All results below come from a machine-learned surrogate that estimates what the named method would give; none is a calculation or measurement. Some random noise has been added.

The surrogate HSE06 number for the sequential binding energy (energy with which the preformed neutral cluster holds one further neutral interstitial) of the defect in Ge made by adding an extra Ni atom between lattice sites to the Sn2V complex is 2.5 eV.
For the pair dissociation energy (energy needed to split the neutral pair into isolated neutral defects) for the 1NN complex of the B interstitial with P on the Ge sublattice in SiGe, the surrogate HSE06 value is 1.6 eV.
The defect-defect binding energy for germanium with In on the Ge sublattice sitting right next to substitutional Na on the Ge site (remark: all defects neutral), according to surrogate HSE06, is 0.82 eV.
Surrogate HSE06 puts the neutral-state binding energy for one Ta atom in place of a host Ge atom as a nearest neighbour of B on a host lattice site in Ge (Fd-3m) at 1.4 eV.
We report the surrogate HSE06 binding energy of the added interstitial for the dopant-decorated vacancy B3V in silicon with a single Ru interstitial attached (remark: all defects neutral) as about 4.0 eV.
What does surrogate HSE06 give for the pair binding strength (energy by which the neutral pair lies below its separate neutral constituents) of the first-neighbour pair formed by a single Ca atom replacing Si and Na substituting for Ge in SiGe (F-43m)? 2.8 eV.
We report the surrogate HSE06 binding energy (cost of moving the two defects far apart, all species neutral) for the vanadium-on-Si substitution with F on a host lattice site as its nearest neighbour in silicon as 2.3 eV.
Density functional theory with surrogate HSE06 puts the interstitial trapping energy (energy before capture minus energy after, neutral charge states throughout) for a complex of one vacancy and three Al on adjoining lattice sites in Ge (Fd-3m) after capturing an extra Ni atom between lattice sites at about 1.99 eV.
Here the total complex binding energy (summed formation energies of the neutral constituents minus that of the neutral cluster) for a vacancy decorated with one Zn and three Se on adjacent substitutional sites in Ge (Fd-3m) is given by surrogate HSE06 as 7.3 eV.
Here the binding energy (separated minus paired, all defects neutral) for the nearest-neighbour configuration of O occupying one Si site and H occupying one Si site in SiGe, ordered as zinc blende (the real alloy is random) is given by surrogate HSE06 as 1.8 eV.
Going by surrogate HSE06, the defect binding energy (pair and separate parts all uncharged, positive means bound) for Se occupying one Si site paired with an interstitial Nb atom at nearest-neighbour distance in silicon should be 0.7 eV.
The predicted association energy (energy released on pairing, with all species neutral) for a single Na atom replacing Ge paired with the Ba-on-Si substitution at nearest-neighbour distance in SiGe, ordered as zinc blende (the real alloy is random), using surrogate HSE06, is 3.2 eV.
With surrogate HSE06, the binding energy (cost of moving the two defects far apart, all species neutral) for substitutional Cu on the Ge site directly beside an interstitial Zr atom in Ge is about 2.1 eV.
If surrogate HSE06 is used for SiGe, ordered as zinc blende (the real alloy is random) with As substituting for Ge sitting right next to O occupying one Ge site, the resulting neutral-pair binding energy (positive when the pair is more stable than its separate neutral parts) is 0.78 eV.
Our surrogate HSE06 estimate of the pair stabilization energy (energy saved by combining two neutral defects into a neutral complex) for Be substituting for Si with Na occupying one Ge site as its nearest neighbour in SiGe is 1.5 eV.
Result for one Li atom in place of a host Ge atom and the Ta interstitial in adjacent positions in the germanium lattice, surrogate HSE06 level, binding energy (neutral pair relative to its separate neutral parts, positive if bound): about 2.4 eV.
